{"compound": "BaNi₂Bi₂O₆", "space_group": "P4̄2m, #111", "method": "ML-HSE06", "estimated least direct gap [eV]": 2.38}
{"compound": "Sm₉Ga₆Br₅O₂₀", "space_group": "P4/mmm, #123", "method": "ML-HSE06", "remark": "4f levels left out", "estimated least direct gap [eV]": 4.15}
{"compound": "BaCaMg₄N₄", "space_group": "P3̄m1, #164", "method": "ML-HSE06", "estimated least direct gap [eV]": 2.62}
{"compound": "Ce₂S₂IBr", "space_group": "Imm2, #44", "method": "ML-r2SCAN+rVV10", "estimated least direct gap [eV]": 0.83}
{"compound": "Cs₃Na₄LiPb₃O₁₂", "space_group": "P4̄, #81", "method": "ML-r²SCAN", "estimated least direct gap [eV]": 1.51}
{"compound": "CaCr₂PaO₆", "space_group": "P1, #1", "method": "ML-HSE06", "estimated least direct gap [eV]": 2.40}
{"compound": "RbKNaGaP₂", "space_group": "C2/m, #12", "method": "ML-HSE06", "estimated least direct gap [eV]": 1.94}
{"compound": "Ba₃In₂Sb₄Te₃As₂", "space_group": "C2/c, #15", "method": "ML-r²SCAN", "estimated least direct gap [eV]": 0.71}
{"compound": "AgInSeS", "space_group": "P-1", "method": "ML-r²SCAN", "estimated least direct gap [eV]": 0.76}
{"compound": "Hg₉Zn₁₁Te₁₆S₄", "space_group": "I4̄, #82", "method": "ML-r2SCAN+rVV10", "estimated least direct gap [eV]": 0.64}
{"compound": "PbLaFeTiO₆", "space_group": "R3, #146", "method": "ML-r2SCAN+U", "estimated least direct gap [eV]": 2.41}
{"compound": "La₂I₅Cl", "space_group": "Pm, #6", "method": "ML-r2SCAN+rVV10", "estimated least direct gap [eV]": 2.58}
{"compound": "Li5I4Br", "space_group": "P3m1", "method": "ML-HSE06", "estimated least direct gap [eV]": 5.08}
{"compound": "Zn₄TeO₃", "space_group": "C2, #5", "method": "ML-HSE06", "estimated least direct gap [eV]": 1.54}
{"compound": "AlSnGeSb", "space_group": "R3m", "method": "ML-HSE06", "estimated least direct gap [eV]": 0.68}
{"compound": "Mg₈InGa₃Ag₄Te₁₆", "space_group": "I4̄2m, #121", "method": "ML-HSE06+D3", "estimated least direct gap [eV]": 1.97}
{"compound": "HgAlSiAs₃", "space_group": "C222₁, #20", "method": "ML-r2SCAN+rVV10", "estimated least direct gap [eV]": 1.05}
{"compound": "KCa4SiAs4P", "space_group": "P-1", "method": "ML-HSE06", "estimated least direct gap [eV]": 1.51}
{"compound": "K₃Sr₂NpSe₆", "space_group": "C2/m, #12", "method": "ML-r2SCAN+rVV10", "estimated least direct gap [eV]": 0.75}
{"compound": "Sr₃BaF₈", "space_group": "I4/mmm, #139", "method": "ML-HSE06", "estimated least direct gap [eV]": 8.86}
{"compound": "trirutile Li₂TiF₆", "method": "ML-HSE06", "estimated least direct gap [eV]": 6.80}
{"compound": "Sm₂Sc₂BeSiN₆", "space_group": "P2₁/c, #14", "method": "ML-r²SCAN", "remark": "4f levels left out", "estimated least direct gap [eV]": 1.78}
{"compound": "Rb₂NP₂", "space_group": "Fmmm, #69", "method": "ML-r2SCAN+rVV10", "estimated least direct gap [eV]": 0.83}
{"compound": "Ba₃Ca₃Mg₂Ge₂N₈", "space_group": "P1̄, #2", "method": "ML-r²SCAN", "estimated least direct gap [eV]": 2.31}
{"compound": "CuCrZrS₄", "space_group": "Imma, #74", "method": "ML-HSE06", "estimated least direct gap [eV]": 0.87}
{"compound": "C₅H₇Br₃N₂O", "space_group": "P2₁/c, #14", "method": "ML-HSE06", "estimated least direct gap [eV]": 3.80}
{"compound": "SrIrO₄", "space_group": "I4₁/a, #88", "method": "ML-HSE06", "estimated least direct gap [eV]": 1.84}
{"compound": "K₂CaBr₄", "space_group": "Pbam, #55", "method": "ML-r2SCAN+rVV10", "estimated least direct gap [eV]": 4.95}
{"compound": "EuAsO2Cl", "space_group": "Cmcm", "method": "ML-r²SCAN", "estimated least direct gap [eV]": 0.54}
{"compound": "ThS2", "space_group": "P21/c", "method": "ML-HSE06", "estimated least direct gap [eV]": 1.96}
{"compound": "Mg₆AgGe₂P₃Se₇", "space_group": "P4̄2m, #111", "method": "ML-r²SCAN", "estimated least direct gap [eV]": 0.82}
{"compound": "BaNiF₄", "space_group": "P1̄, #2", "method": "ML-r²SCAN", "estimated least direct gap [eV]": 3.68}